Surrogate-model predictions

ML-r2SCAN+rVV10 predicts that calcium(110) [Fm-3m] on LaRh(010) [Cmcm] has a work of separation of 1.18 J m⁻².
ML-r2SCAN+rVV10 predicts that tantalum disilicide (10-10) [P6422] on indium bismuthide (001) [P4/nmm] has a work of separation of 1.22 J m⁻².
ML-r2SCAN+rVV10 predicts that lithium(100) [Im-3m] on BaAl2Te4(100) [P4/nbm] (remark: this method failed a lab check: work of separation) has a work of separation of 0.58 J m⁻².
ML-r2SCAN+rVV10 gives cesium(100) [Im-3m] on yttrium dihydride (111) [Fm-3m] a work of separation of 0.31 J m⁻².